# Machine-learning estimates for known or invented materials

ML-r²SCAN+rVV10 predicts that Sn(100) on AlPO₄(101̄2) (remark: this method failed a lab check) has a work of separation of 0.28 J/m². ML-HSE06+D3 predicts that KGaAlAsTe₂ [P222₁] has a predicted band gap of 1.63 eV. ML-r²SCAN+rVV10 with HSE06 band edges predicts that a film of cubic MgAu(110) on α-Li₂O(111) (remark: this method failed a lab check) has an electron barrier of 4.08 eV. an ML model of a dielectric-dependent hybrid + spin-orbit coupling predicts that the interface of K₀.₅Ag₀.₅NbO₃ with KTaO₃ grown on LaGaO₃(001) (remark: this method failed a lab check) has a hole barrier from the first layer into the second of 0.75 eV. ML-r2SCAN meta-GGA predicts that a neutral S vacancy in Zr₅Ti₁₂MnS₂₈ [I4/m] (S-rich) has a formation energy of 3.37 eV. ML-r²SCAN, quasi-harmonic to first order predicts that WIr [Pmma] has a mean linear thermal expansion at 300 K by r2SCAN of 5.8 10⁻⁶/K. ML-HSE06 hybrid DFT gives Sr₂LaRuO₆ [C2/m] an electronic permittivity of 4.77. ML-r²SCAN+rVV10 with HSE06 band edges predicts that Ga(010) on diamond-structured C(110) has an electron barrier of 4.10 eV. ML-r²SCAN+rVV10 predicts that orthorhombic GeS(001)/scheelite-type CaWO₄(112) (remark: this method failed a lab check) has a work of separation of 0.37 J/m². ML-r2SCAN meta-GGA gives Pb₃Lu on top of ZrO₂ (remark: a learned potential made the glass) a unrelaxed work of separation of 1.58 J/m². ML-r²SCAN with HSE06 band edges gives a substitutional Ti impurity at the Al site in α-SrAl₂O₄ (growth conditions giving the lowest defect formation energy) (remark: further charges may be stable) a formation energy with Fermi level in mid gap of -0.46 eV. ML-HSE06 + spin-orbit coupling predicts that the interface of In₀.₀₆₂₅Al₀.₉₃₇₅As₀.₃₁₂₅P₀.₆₈₇₅ with AlAs grown on GaAs(001) (remark: this method failed a lab check) has a hole barrier from the first layer into the second of -0.19 eV. ML-r²SCAN and r²SCAN+rVV10 predicts that ordered Ba₀.₅Sr₀.₅Te [Pnnm] has a static dielectric constant of 10.9. ML-r²SCAN+U gives CaMnAl₂O₆ [C2/m] a bulk modulus of 137 GPa. ML-r²SCAN+rVV10 gives CsYSiSe₄ [P2₁] a formation energy of -1.47 eV/atom. ML-r²SCAN+rVV10 gives amorphous Ge44Te28Sb28 (remark: a learned potential made the glass) a density of 5.68 g/cm³. ML-r²SCAN+rVV10 gives P63/mmc InGaO3(0001) on Fm-3m SrS(100) (remark: this method failed a lab check) a work of separation of 0.79 J/m². ML-r²SCAN+rVV10 predicts that Sr₁₁CoBi₉ [Iba2] has an electron effective mass of 4.3 m_e. ML-HSE06 hybrid DFT predicts that a substitutional Co impurity at the Mg site in CaMg(CO₃)₂ [R3̄] (remark: further charges may be stable) has a transition level above valence band (0/-1) of 5.52 eV. ML-r2SCAN meta-GGA gives a neutral Pb vacancy in PbSi4O9 [P321] (Pb-rich) a formation energy of 7.24 eV. ML-HSE06 + spin-orbit coupling gives Al0.5Ga0.5N/In0.25Al0.3125Ga0.4375N on GaN(10−10) (remark: this method failed a lab check) a hole barrier from the first layer into the second of -0.30 eV. ML-r²SCAN+rVV10 predicts that KLiSe [P4/nmm] (300 K) has an isotopically pure lattice thermal conductivity of 3.6 W/(m K). ML-r²SCAN with HSE06 band edges predicts that Ta3Au on Si(110) (remark: this method failed a lab check) has an electron barrier of 0.39 eV. an ML model of a dielectric-dependent hybrid + spin-orbit coupling gives the interface of SrZrO₃ with KTaO₃ grown on BaTiO₃(001) (remark: this method failed a lab check) a hole barrier from the first layer into the second of -0.27 eV. ML-r2SCAN meta-GGA gives BaSnV₂O₈ [C2/m] an electron effective mass of 3.1 m_e. ML-r²SCAN+rVV10 gives C₅H₄ClLiO₃ [Cc] a hole mass of 8.5 m_e. ML-r2SCAN meta-GGA gives a (210)-oriented NaTl₂RhF₆ surface [Fm3̄m] (from the bulk band edges) an ionization potential of 5.52 eV. ML-r²SCAN+rVV10 predicts that Al₃Sc(111) on anatase-structured TiO₂(001) (remark: this method failed a lab check) has a work of separation of 1.48 J/m². ML-DD-RSH-CAM gives interstitial H in Ga4Sb3As [P-43m] (remark: further charges may be stable) a transition level above valence band (+1/0) of 0.47 eV. ML-r²SCAN+rVV10 predicts that C₁₆H₁₃NO₆W [P1̄] has a shear modulus of 5.7 GPa. ML-r²SCAN+U predicts that MgVP₂O₇ [C2] has an electron effective mass of 0.53 m_e. ML-r2SCAN meta-GGA gives a-Sb₅₁Se₃₁S₁₈ (remark: a learned potential made the glass) a static dielectric constant of 29.2.